Properties predicted by machine learning (not simulated directly):

Q: What does ML-r2SCAN+rVV10 with HSE06 band edges give for Mg on S's site in MgAl4S7 (Pmn21) (in the growth that favours it most) (remark: further charges may be stable)?
A: The formation energy (EF = Eg/2) is 2.37 eV.

Q: What does ML-r2SCAN with HSE06 band edges give for zinc-site vanadium in stannite-type SnZnAg2S4 (in the growth that favours it most) (remark: further charges may be stable)?
A: The formation energy (EF = Eg/2) is 0.88 eV.

Task: estimate the ML-r2SCAN+rVV10 with HSE06 band edges result for a sulfur-on-bismuth antisite in rhombohedral Bi8Te8SeS3 (R-3m) (in the growth that favours it most) (remark: further charges may be stable).
Answer: formation energy (EF = Eg/2) 1.53 eV

Q: What does ML-r2SCAN with HSE06 band edges give for oxygen-site chlorine in tetragonal TiO2 (P42/mnm) (in the growth that favours it most) (remark: further charges may be stable)?
A: The formation energy (EF = Eg/2) is 1.01 eV.

Task: estimate the ML-r2SCAN with HSE06 band edges result for oxygen-site chlorine in cubic Ga5Bi3O12 (Ia-3d) (in the growth that favours it most) (remark: further charges may be stable).
Answer: formation energy (EF = Eg/2) 2.88 eV

Task: estimate the ML model of the study of a defect (r2SCAN, against HSE06's band edges) result for hydrogen at an interstitial site in hexagonal Sn3Mg2O8 (P63mc) (remark: further charges may be stable).
Answer: defect formation enthalpy at mid-gap EF under the growth conditions most favourable to the defect -0.55 eV

Task: estimate the ML model of the study of a defect (r2SCAN, against HSE06's band edges) result for nickel at an interstitial site in monoclinic CdCu2GeTeS3 (Cm) (remark: further charges may be stable).
Answer: defect formation enthalpy at mid-gap EF under the growth conditions most favourable to the defect 1.72 eV

Q: What does ML-r2SCAN with HSE06 band edges give for phosphorus-site antimony in cubic GaP (F-43m) (in the growth that favours it most) (remark: further charges may be stable)?
A: The formation energy (EF = Eg/2) is 0.59 eV.

Q: What does ML-r2SCAN with HSE06 band edges give for interstitial carbon in orthorhombic LiB6C (Immm) (in the growth that favours it most) (remark: further charges may be stable)?
A: The formation energy (EF = Eg/2) is 3.71 eV.

Q: What does an ML model of the study of a defect (r2SCAN, against HSE06's band edges) give for interstitial B in Sr2GaTaO6 (Fm-3m) (remark: further charges may be stable)?
A: The defect formation enthalpy at mid-gap EF under the growth conditions most favourable to the defect is 2.75 eV.

Task: estimate the ML-r2SCAN with HSE06 band edges result for oxygen-site fluorine in monoclinic Fe2CaO4 (P21/c) (in the growth that favours it most) (remark: further charges may be stable).
Answer: formation energy (EF = Eg/2) 0.60 eV

Task: estimate the ML-r2SCAN+rVV10 with HSE06 band edges result for Fe on Ac's site in AcCl3 (P63/m) (in the growth that favours it most) (remark: further charges may be stable).
Answer: formation energy (EF = Eg/2) 1.59 eV

Task: estimate the ML-r2SCAN+rVV10 with HSE06 band edges result for interstitial cadmium in cubic CdTe (F-43m) (in the growth that favours it most) (remark: further charges may be stable).
Answer: formation energy (EF = Eg/2) 1.02 eV

Q: What does ML-r2SCAN with HSE06 band edges give for an oxygen vacancy in orthorhombic AlGaO3 (Pnma) (in the growth that favours it most) (remark: further charges may be stable)?
A: The formation energy (EF = Eg/2) is 1.38 eV.

Task: estimate the ML-r2SCAN with HSE06 band edges result for Ca on Ag's site in SrAgP (P63/mmc) (in the growth that favours it most) (remark: further charges may be stable).
Answer: formation energy (EF = Eg/2) 1.58 eV

Q: What does ML-r2SCAN+rVV10 with HSE06 band edges give for aluminum-site iron in cubic Al4SbAs3 (P-43m) (in the growth that favours it most) (remark: further charges may be stable)?
A: The formation energy (EF = Eg/2) is 1.61 eV.

Q: What does ML-r2SCAN+rVV10 with HSE06 band edges give for Th on Se's site in K2ThSeS2 (C2/m) (in the growth that favours it most) (remark: further charges may be stable)?
A: The formation energy (EF = Eg/2) is 1.88 eV.

Task: estimate the ML-r2SCAN with HSE06 band edges result for strontium-site erbium in monoclinic Ga2SrO4 (P21/c) (in the growth that favours it most) (remark: further charges may be stable).
Answer: formation energy (EF = Eg/2) -0.18 eV

Task: estimate the ML-r2SCAN+rVV10 with HSE06 band edges result for Ca on Zn's site in CdZnSi2P4 (I-4) (in the growth that favours it most) (remark: further charges may be stable).
Answer: formation energy (EF = Eg/2) 1.62 eV

Task: estimate the ML-r2SCAN+rVV10 with HSE06 band edges result for a germanium-on-zinc antisite in tetragonal ZnAl6GeAs5P3 (I-42d) (in the growth that favours it most) (remark: further charges may be stable).
Answer: formation energy (EF = Eg/2) 0.85 eV

Q: What does an ML model of the study of a defect (r2SCAN, against HSE06's band edges) give for molybdenum-site niobium in monoclinic Mo2DyCsO8 (P2/c) (remark: further charges may be stable)?
A: The defect formation enthalpy at mid-gap EF under the growth conditions most favourable to the defect is 1.77 eV.

Q: What does ML-r2SCAN+rVV10 with HSE06 band edges give for N on Se's site in La10Se19 (P42/n) (in the growth that favours it most) (remark: further charges may be stable)?
A: The formation energy (EF = Eg/2) is 2.99 eV.

Q: What does ML-r2SCAN with HSE06 band edges give for a phosphorus vacancy in tetragonal In2AuPS2 (I-4m2) (in the growth that favours it most) (remark: further charges may be stable)?
A: The formation energy (EF = Eg/2) is 2.07 eV.

Q: What does an ML model of the study of a defect (r2SCAN, against HSE06's band edges, with one trapped carrier's self-interaction removed) give for barium-site calcium in triclinic YSr2Ba7F21 (P-1) (remark: further charges may be stable)?
A: The defect formation enthalpy at mid-gap EF under the growth conditions most favourable to the defect is 0.07 eV.